Output of a DFT surrogate for possibly hypothetical materials:

## CaLi2Ni3 [P6/mmm]
ML-r²SCAN results
elastic stiffness C33: 150 GPa

## Ag4Ni2TaTi3Zr2 [Cm]
ML-r²SCAN results
elastic stiffness C33: 191 GPa

## Cr3Cu2S8Sc [R-3m]
ML-r²SCAN results
elastic stiffness C33: 150 GPa

## La3Ru3Ga [Cmcm]
ML-r²SCAN results
elastic stiffness C33: 119 GPa

## B6Cr4Hf9N8 [I4mm]
ML-r²SCAN results
elastic stiffness C33: 492 GPa

## Fe3Ga2Sr2 [R-3m]
ML-r²SCAN results
elastic stiffness C33: 91 GPa

## La2Al2Sb [Cmcm]
ML-r²SCAN results
elastic stiffness C33: 115 GPa

## SmZr5CoOs3C3 [Cc]
ML-r²SCAN results
elastic stiffness C33: 312 GPa